A fitted model's guesses for materials that may not exist

[ML-r2SCAN+rVV10] TlK3Cs2Cl6 (#12): energy separation to the next conduction band = 0.56 eV
[ML-DFT (r2SCAN)] Tc2MnSr3N6 (#9): energy separation to the next conduction band = 0.12 eV
[ML-r2SCAN+rVV10] NaFeO4H4 (#14): energy separation to the next conduction band = 0.01 eV
[ML-DFT (r2SCAN)] HfPbO4 (#90): energy separation to the next conduction band = 0.90 eV
[ML-r2SCAN+rVV10] Ca2NaRbAs2 (#99): energy separation to the next conduction band = 0.81 eV
[ML-r2SCAN+rVV10] La4Sb2Te2Se (#12): energy separation to the next conduction band = 0.86 eV
[ML-r2SCAN+rVV10] CdRe2O8 (cadmium perrhenate) (#147): energy separation to the next conduction band = 0.03 eV
[ML-r2SCAN+rVV10] CsSbBr2Cl2 (#15): energy separation to the next conduction band = 0.12 eV
[ML-DFT (r2SCAN)] Ba4SnN4 (P-1): energy separation to the next conduction band = 0.44 eV
[ML-r2SCAN+rVV10] C13H10Os2O6S (#2): energy separation to the next conduction band = 0.03 eV
[ML-DFT (r2SCAN)] SnZnBaF6 (#143): energy separation to the next conduction band = 1.27 eV
[ML-r2SCAN+rVV10] C17H13GaO4Zr (#4): energy separation to the next conduction band = 0.01 eV